1. triclinic C11H12ClO4P [P-1, No. 2]: ML-DFT-HSE06 predicted band-gap energy 4.45 eV
2. hexagonal TlLiF4 [P63mc, No. 186]: ML-DFT-HSE06 predicted band-gap energy 4.40 eV
3. Cs3KTl2H6 [P-3m1]: ML-DFT-HSE06 predicted band-gap energy 2.19 eV
4. orthorhombic HfZnSr2S5 [Cmc21, No. 36]: ML-DFT-HSE06 predicted band-gap energy 1.96 eV
5. Pr2DyScTi3O12 [Cm]: ML-G0W0 with spin-orbit coupling (remark: 4f levels left out) predicted band-gap energy 4.63 eV
6. monoclinic Mg3La2N4 [C2/c, No. 15]: ML-DFT-HSE06 predicted band-gap energy 2.43 eV
7. orthorhombic ZnSr2Ge2As6 [Cmc21, No. 36]: ML-HSE06+D3 predicted band-gap energy 0.35 eV
8. triclinic Cu2BaSiSeS3 [P1, No. 1]: ML-DFT-HSE06 predicted band-gap energy 2.54 eV